Surrogate-model predictions

Calculations on a nearest-neighbor Hf_In–Nb_In pair in cubic InP (space group F-43m) with estimated hybrid DFT (HSE06) yield a binding energy (positive if they attract) (Hf_In(+1) + Nb_In(+2) → Hf_In–Nb_In(+3)) of -0.56 eV.
Calculations on a nearest-neighbor N_i–Si_i pair in Si-I with ML-estimated hybrid DFT (HSE06) (remark: shallow levels aren't counted) yield a transition level above valence band (+1/-1) of 1.09 eV.
Calculations on Li on La's site next to N on O's site in hexagonal La2O3 (space group P-3m1) with surrogate hybrid DFT (HSE06) (remark: shallow levels aren't counted) yield a transition level above valence band (+5/+3) of 1.15 eV.
With ML-DFT (r2SCAN), we obtain for diffusion of interstitial P in ZnTe (space group F-43m) (zinc-blende, q = +1) a migration barrier of 0.54 eV.
With ML-DFT (r2SCAN), we obtain for W migration by the vacancy mechanism in SiC (space group F-43m) (3C, on Si's site, paired with a vacancy of Si, charge +1) a migration barrier of 5.28 eV.
With ML-predicted hybrid DFT (HSE06), we obtain for a nearest-neighbor As_Si–Mg_Si pair in β-Si3N4 a binding energy (positive if they attract) (As_Si(+1) + Mg_Si(-2) → As_Si–Mg_Si(-1)) of 1.39 eV.
With surrogate hybrid DFT (HSE06), we obtain for La on Hf's site next to Lu on Hf's site in HfO2 (space group Pca21) a binding energy (positive if they attract) (La_Hf(-1) + Lu_Hf(-1) → La_Hf–Lu_Hf(-2)) of -0.13 eV.
Calculations on Pd migration by the vacancy mechanism in Nb (space group Im-3m) (bcc, on Nb's site, paired with a vacancy of Nb) with estimated DFT (r2SCAN) yield a migration barrier of 1.36 eV.
With ML-estimated DFT (r2SCAN), we obtain for Be migration by the vacancy mechanism in SnO2 (space group P42/mnm) (rutile, on Sn's site, paired with a vacancy of Sn, charge -6) a migration barrier of 1.74 eV.
With ML-estimated hybrid DFT (HSE06), we obtain for a nearest-neighbor Na_i–Na_i pair in low quartz (SiO2) a binding energy (positive if they attract) (Na_i(+1) + Na_i(+1) → Na_i–Na_i(+2)) of -1.08 eV.
With estimated DFT (r2SCAN), we obtain for F migration by the interstitial mechanism in NiSi2 (space group Fm-3m) (fluorite-type) a migration barrier of 0.73 eV.
With ML-predicted hybrid DFT (HSE06), we obtain for Ag on Al's site next to Ga on O's site in theta-Al2O3 (space group C2/m) a binding energy (positive if they attract) (Ag_Al(-2) + Ga_O(+2) → Ag_Al–Ga_O(0)) of 3.44 eV.
Calculations on a nearest-neighbor Fe_W–Na_i pair in 2H-WS2 (space group P63/mmc) with ML-predicted hybrid DFT (HSE06) (remark: shallow levels aren't counted) yield a transition level above valence band (+1/-1) of 0.45 eV.
Calculations on a nearest-neighbor I_O–Se_O pair in monoclinic ZrO2 with estimated hybrid DFT (HSE06) (remark: shallow levels aren't counted) yield a transition level below conduction band (+1/-1) of 0.51 eV.
Calculations on a nearest-neighbor C_F–Be_i pair in CaF2 (space group Fm-3m) with ML-hybrid DFT (HSE06) yield a binding energy (positive if they attract) (C_F(+3) + Be_i(+2) → C_F–Be_i(+5)) of -1.48 eV.
With estimated hybrid DFT (HSE06), we obtain for a nearest-neighbor C_N–Sn_Al pair in wurtzite AlN (space group P63mc) (remark: shallow levels aren't counted) a transition level above valence band (+1/0) of 0.91 eV.
Calculations on a nearest-neighbor La_Hf–Sn_Hf pair in HfSiO4 (space group I41/amd) with ML-predicted hybrid DFT (HSE06) yield a binding energy (positive if they attract) (La_Hf(0) + Sn_Hf(0) → La_Hf–Sn_Hf(0)) of 0.16 eV.
With surrogate hybrid DFT (HSE06), we obtain for a nearest-neighbor Ca_Ge–Ni_i pair in diamond-cubic Ge (space group Fd-3m) (remark: shallow levels aren't counted) a transition level below conduction band (-1/-2) of 0.23 eV.
Calculations on a nearest-neighbor F_O–Si_Ti pair in rutile TiO2 with estimated hybrid DFT (HSE06) yield a binding energy (positive if they attract) (F_O(0) + Si_Ti(0) → F_O–Si_Ti(0)) of 0 eV.
Calculations on a nearest-neighbor Ti_Ga–F_i pair in ZnGaInO4 (space group P2/m) (ordered alloy) with ML-predicted hybrid DFT (HSE06) yield a binding energy (positive if they attract) (Fermi level at the valence band's top) of -0.14 eV.
With ML-predicted hybrid DFT (HSE06), we obtain for F on N's site next to I on N's site in wurtzite GaN (space group P63mc) a binding energy (positive if they attract) (between neutral defects) of 1.07 eV.
With ML-estimated hybrid DFT (HSE06), we obtain for diffusion of interstitial Cr in ordered In0.5Ga0.5As (space group P-4m2) (ordered zinc-blende, q = 0) a migration barrier of 0.37 eV.
With ML-hybrid DFT (HSE06), we obtain for a nearest-neighbor Be_i–Na_i pair in MgO (space group Fm-3m) a binding energy (positive if they attract) (between neutral defects) of 0.45 eV.
With surrogate hybrid DFT (HSE06), we obtain for a nearest-neighbor Cr_i–H_i pair in cubic Sc2O3 a binding energy (positive if they attract) (between neutral defects) of 2.97 eV.
With ML-estimated hybrid DFT (HSE06), we obtain for Cu on B's site next to W on B's site in h-BN (space group P63/mmc) (remark: shallow levels aren't counted) a transition level above valence band (+1/0) of 1.97 eV.
With surrogate hybrid DFT (HSE06), we obtain for a nearest-neighbor Mn_Ga–Sc_Ga pair in zinc-blende GaAs a binding energy (positive if they attract) (between neutral defects) of 0.09 eV.
With ML-hybrid DFT (HSE06), we obtain for Ge on Cu's site next to Ge on Cu's site in Cu2O (space group Pn-3m) a binding energy (positive if they attract) (Ge_Cu(0) + Ge_Cu(0) → Ge_Cu–Ge_Cu(0)) of 0.48 eV.
With estimated hybrid DFT (HSE06), we obtain for a nearest-neighbor Ag_Zn–Cu_Zn pair in wurtzite ZnO (space group P63mc) a binding energy (positive if they attract) (Ag_Zn(0) + Cu_Zn(0) → Ag_Zn–Cu_Zn(0)) of 0.26 eV.
Calculations on diffusion of interstitial B in Y2O3 (space group Ia-3) (bixbyite, q = +3) with estimated hybrid DFT (HSE06) yield a migration barrier of 2.13 eV.
Calculations on a nearest-neighbor Br_Sb–O_i pair in cubic GaSb with surrogate hybrid DFT (HSE06) (remark: shallow levels aren't counted) yield a transition level above valence band (+2/+1) of 0.38 eV.
With ML-predicted DFT (r2SCAN), we obtain for F migration by the vacancy mechanism in Pt (space group Fm-3m) (fcc, on Pt's site, paired with a vacancy of Pt) a migration barrier of 0.72 eV.
With ML-estimated hybrid DFT (HSE06), we obtain for a nearest-neighbor C_Se–Co_i pair in 2H-WSe2 (space group P63/mmc) a binding energy (positive if they attract) (C_Se(-1) + Co_i(+1) → C_Se–Co_i(0)) of 0.84 eV.